ML estimates for possibly hypothetical materials (not simulated directly)

Ni2PtTi in P4/mmm; ML-r2SCAN meta-GGA; interband ε2 (2 eV): 51.3
MnCo2Au in P4/mmm; ML-r2SCAN meta-GGA; least unscreened plasma energy over polarisations: 5.53 eV
YAuSnSeS2 in Cmcm; ML-r²SCAN + SOC; conduction spin splitting coefficient α: 0.0000 eV Å
LaPaO4 in Fd-3m; ML-r2SCAN meta-GGA; electronic polarisability: 11.2 Å³ per formula unit